Surrogate-model predictions

We ran ML-estimated r2SCAN+rVV10 on Mg(0001) on CoSi2(110) (fluorite structure) (remark: this method has passed no lab check, and failed one on pairs that react) and found that its work of interfacial separation per unit area is 2.19 J m⁻².

When orthorhombic V3B4(112) grown on hexagonal CaAgAs(10-10) is calculated with ML-estimated r2SCAN+rVV10 (remark: this method failed a lab check: work of separation), the interface separation energy is 2.58 J m⁻².

We ran ML-estimated r2SCAN+rVV10 on cubic VN(100) grown on rhombohedral Ni3Se2(01-12) and found that its interface separation energy is 0.64 J m⁻².

We ran ML-estimated r2SCAN+rVV10 on I4/m Ti5Se4(110) on Pnma Cs2S(001) (remark: this method failed a lab check: work of separation) and found that its interface separation energy is 0.6 J m⁻².

When P-3m1 SiTe2(0001) on Pm-3m HoTl(110) is calculated with ML-estimated r2SCAN+rVV10, the interface separation energy is 1.48 J m⁻².

We ran ML-estimated r2SCAN+rVV10 on fcc Au(110) grown on hexagonal Re(10-10) and found that its interface separation energy is 3.24 J m⁻².

When orthorhombic Hf3AlN(010) grown on antifluorite Na2Te(111) is calculated with ML-estimated r2SCAN+rVV10 (remark: this method failed a lab check: work of separation), the interface separation energy is 1.03 J m⁻².

We ran ML-estimated r2SCAN+rVV10 on cubic LaSn3(110) grown on orthorhombic FeAl6(111) and found that its interface separation energy is 1.57 J m⁻².